Estimates, from a fitted model

Columns: ML-estimated bandgap [electron volts]; ML-estimated atomic volume [Å³]; ML-estimated dielectric constant ε_∞; ML-estimated thermal conductivity λ [W/(m K)]
Dy<sub>2</sub>CoMn<sub>0.92</sub>Cu<sub>0.08</sub>O<sub>6</sub> is 1.4 11.06 5.3 2.5
Pr0.002Zn0.998O is 3.3 12.06 3.73 38
MnPO3 [C2/m] is 5.5 11.85 2.96 3.7
Rb3CeSb2 is 1.1 42.9 6.9 0.78
Sr<sub>0.6</sub>Ba<sub>2.4</sub>ZnN<sub>2</sub>O is 1.5 21.3 5.5 1.1
In0.87Ga0.13As is 0.49 27.2 12.2 8
Ba<sub>2</sub>Sc<sub>0.8</sub>In<sub>0.2</sub>TaO<sub>6</sub> is 4.4 13.91 4.41 3.7
Cs2Ge2Cd3S8 is 3.1 27.6 4.50 0.8
Yb<sub>2</sub>CoPO<sub>6</sub> is 2.4 11.22 4.02 3.4
Ga0.2In0.8As0.92P0.08 is 0.63 26.6 11.8 6.1
CsPb<sub>2</sub>Cl<sub>3.58</sub>Br<sub>1.42</sub> is 4.1 31.0 4.02 0.32
Ca<sub>7</sub>Tl<sub>4</sub>P<sub>6</sub>O<sub>24</sub> is 4.8 13.82 3.20 1.7
NaCl<sub>0.89</sub>Br<sub>0.11</sub> is 7.9 23.0 2.38 3.3
Li<sub>2</sub>GeAs<sub>0.04</sub>Te<sub>0.96</sub>O<sub>6</sub> is 4.1 10.40 3.22 4.7
CsTbS<sub>1.8</sub>Te<sub>0.2</sub> is 3.1 30.1 4.84 1.3
SrTi<sub>2</sub>FeO<sub>6</sub> is 1.6 11.18 5.8 2.5
K<sub>3</sub>MoO<sub>4</sub>F is 4.7 18.22 2.58 1.4
Zn<sub>3</sub>AsN is 0.8 14.75 11.7 3.4
Rb2NaBiBr6 is 2.5 35.9 3.57 0.35
CsScCd<sub>0.99</sub>Mn<sub>0.01</sub>Se<sub>3</sub> is 2.1 29.5 5.6 0.8
Rb2LiScCl6 [R-3m] is 5.8 26.2 2.84 1.1
Si0.9Sn0.1 is 0.9 21.2 12.7 22
CoFe(BiO<sub>3</sub>)<sub>2</sub> [R3c] is 2.1 12.85 6.4 2.7
K4(ZrS5)3 is 2.4 24.5 5.0 1.8
Ba<sub>2</sub>Sm<sub>0.8</sub>Nd<sub>0.2</sub>InTe<sub>5</sub> is 1.3 35.8 7.5 0.54
EuCdSnO<sub>4</sub> is 2.7 14.00 4.26 3.2
Li<sub>2</sub>Be<sub>2</sub>Si<sub>6</sub>O<sub>15</sub> is 8.3 11.27 2.39 3.6
Cs6Eu2S11 is 1.8 33.1 4.29 0.9
Ge<sub>0.05</sub>Pb<sub>0.95</sub>Se<sub>0.9</sub>S<sub>0.1</sub> is 0.27 28.2 21.3 1.1
Ba<sub>2</sub>GdVO<sub>6</sub> is 3.1 15.89 4.22 2.4
Ba12Ca3N8Sb2 is 1.1 27.6 7.9 1.1
Cs<sub>2</sub>Br<sub>6</sub>Se is 2.2 34.1 4.61 0.50